Estimates for ideal, clean interfaces

TlBr(100) [Pm-3m] covered by Cu2ZnSnS4(001) [I-4] by surrogate r2SCAN+rVV10 → ideal work of separation 0.53 J/m2
Pm-3m ZrRh3(111) on Fm-3m Li2Te(111) by surrogate r2SCAN+rVV10 (remark: this method failed a lab check: work of separation) → ideal work of separation 1.21 J/m2
Fm-3m DyH2(110) on F-43m InSb(110) by surrogate r2SCAN+rVV10 (remark: this method failed a lab check: work of separation) → ideal work of separation 1.1 J/m2
Im-3m Mo(110) on P63/mmc MoS2(0001) by surrogate r2SCAN+rVV10 (remark: this method failed a lab check: work of separation) → ideal work of separation 1.66 J/m2
SrBi2O4(100) [C2/m] covered by Al(111) [Fm-3m] by surrogate r2SCAN+rVV10 (remark: this method failed a lab check: work of separation) → ideal work of separation 0.53 J/m2
GaSb(111)B [F-43m] covered by Ag(111) [Fm-3m] by surrogate r2SCAN+rVV10 (remark: this method failed a lab check: work of separation) → ideal work of separation 1.23 J/m2
CdSe(11-20) [P6_3mc] covered by Yb3Si5(10-11) [P-62m] by surrogate r2SCAN+rVV10 (remark: this method failed a lab check: work of separation) → ideal work of separation 1.21 J/m2
Na2HgO2(001) [I4/mmm] covered by TaSi2(0001) [P6_422] by surrogate r2SCAN+rVV10 (remark: this method failed a lab check: work of separation) → ideal work of separation 1.73 J/m2
SiS2(010) [Ibam] covered by Na2Se(111) [Fm-3m] by surrogate r2SCAN+rVV10 → ideal work of separation 0.2 J/m2
BaCO3(100) [Pnma] covered by Mg4Nb2O9(0001) [P-3c1] by surrogate r2SCAN+rVV10 → ideal work of separation 0.95 J/m2
V2C(111) [Pbcn] covered by NbPd3(101) [I4/mmm] by surrogate r2SCAN+rVV10 → ideal work of separation 4.89 J/m2
KLaTe2(0001) [R-3m] covered by LaOS(111) [Cmce] by surrogate r2SCAN+rVV10 → ideal work of separation 0.62 J/m2
Bi4O7(010) [P-1] covered by LaNbO4(22-1) [C2/c] by surrogate r2SCAN+rVV10 → ideal work of separation 0.95 J/m2
BaF2(111) [Fm-3m] covered by MgPd(110) [Pm-3m] by surrogate r2SCAN+rVV10 (remark: this method failed a lab check: work of separation) → ideal work of separation 0.52 J/m2
Sr3As4(110) [Fdd2] covered by LaCd(100) [Pm-3m] by surrogate r2SCAN+rVV10 (remark: this method failed a lab check: work of separation) → ideal work of separation 2.19 J/m2
BeO(0001)A [P6_3mc] covered by PdF4(010) [Fdd2] by surrogate r2SCAN+rVV10 → ideal work of separation 2.89 J/m2
Tm2O3(110) [Ia-3] covered by ZrS3(001) [P2_1/m] by surrogate r2SCAN+rVV10 → ideal work of separation 0.53 J/m2
CsPbBr3(100) [Pm-3m] covered by TlAsS2(001) [P2_1/c] by surrogate r2SCAN+rVV10 → ideal work of separation 0.4 J/m2
Pb2ZrTiO6(100) [I4mm] [perovskite (110)] covered by AgLaOS(001) [P4/nmm] by surrogate r2SCAN+rVV10 → ideal work of separation 0.97 J/m2
La2Zr2O7(110) [Fd-3m] covered by LaCd(110) [Pm-3m] by surrogate r2SCAN+rVV10 (remark: this method failed a lab check: work of separation) → ideal work of separation 1.23 J/m2
TiSi2(010) (C49 structure)/Rh(001) interface by surrogate r2SCAN+rVV10 (remark: this method has passed no lab check, and failed one on pairs that react) → ideal work of separation 5.4 J/m2
AlAs(110) [F-43m] covered by Cs2PtC2(10-10) [P-3m1] by surrogate r2SCAN+rVV10 → ideal work of separation 0.35 J/m2
Ge(111) [Fd-3m] covered by MoS2(0001) [P6_3/mmc] by surrogate r2SCAN+rVV10 → ideal work of separation 0.47 J/m2
HfO2(111) [Fm-3m] covered by V2O5(001) [P2_1/m] by surrogate r2SCAN+rVV10 → ideal work of separation 0.5 J/m2